Values estimated by a neural network (not simulated directly)

We ran ML-r2SCAN+U on SrSi2O5 (space group P43) and found that its ρ_calc is 3.57 g/cm³.
When La3PS (space group Cmcm) is calculated with ML-r2SCAN+rVV10, the ρ_calc is 5.54 g/cm³.
When Sc8OOs7 (space group Fm-3m) is calculated with ML-r2SCAN meta-GGA, the ρ_calc is 10.9 g/cm³.
We ran ML-r2SCAN+U on TiV2O7 (space group C2/c) and found that its ρ_calc is 3.46 g/cm³.